Properties predicted by machine learning (not first-principles results):

When Sr2ZnBi6W3O21 [Pnna] is calculated with ML-r2SCANh, the predicted band gap is 3.4 eV.

When Cl on O's site in Mg3TeO6 [R-3] is calculated with ML-r2SCAN with HSE06 band edges (remark: further charges may be stable), the transition level above valence band (+1/0) is 4.2 eV.

When Hf2ON2 [C2/c] is calculated with ML-evGW0, the predicted band gap is 3.6 eV.

We ran ML-r2SCAN with HSE06 band edges on Nd on Te's site in MgTe2O5 [Pbcn] (remark: further charges may be stable; 4f levels left out) and found that its transition level above valence band (0/-1) is 0.6 eV.

When Ag2ZnSiSe4 [I222] is calculated with ML-r2SCAN+rVV10, the predicted band gap is 0.8 eV.

We ran ML-r2SCAN meta-GGA on a La3Ni3Ga8(001) slab [Immm] and found that its surface energy is 1.1 J/m².

We ran ML-DFT (PBEsol) on Ti12Ga3Mo18Ir24S2 [C2/m] and found that its bulk modulus is 270 GPa.

When Co3As [Cmcm] is calculated with ML-HSE06 hybrid DFT, the predicted band gap is 0.0 eV.

We ran ML-r2SCAN meta-GGA on crystalline TiZnN2 on amorphous ZrO2 with 2 O/nm² between them (remark: a learned potential made the glass; this method failed a lab check) and found that its effective work function is 4.1 eV.

When a Sc2GeS4(001) slab [Pnma] (from the bulk band edges) is calculated with ML-HSE06 hybrid DFT, the ionization potential is 6.0 eV.

We ran ML-r2SCAN+U on FrMoF6 [Immm] and found that its hole mass is 27 m_e.

When a film of R-3m B13C2(01-15) on I-42d AgInTe2(001) is calculated with ML-r2SCAN+rVV10 (remark: this method failed a lab check), the work of separation is 1.9 J/m².

We ran ML-HSE06 hybrid DFT on glassy Ti14.9Si14.1La8.2O47.7N15.1 (remark: a learned potential made the glass) and found that its predicted gap with tail states is 3.4 eV.

When a neutral oxygen vacancy defect in Li2CoCrO4 [P2/m] (O-rich) is calculated with ML-r2SCAN+U, the formation energy is 4.6 eV.

We ran ML-r2SCAN meta-GGA on ScMn6Si9Ni12Ge3 [Cm] and found that its mean linear thermal expansion at 300 K is 12 ppm/K.

We ran ML-r2SCAN+U and HSE06 on TlU3O9 [Cmmm] and found that its electronic permittivity is 4.5.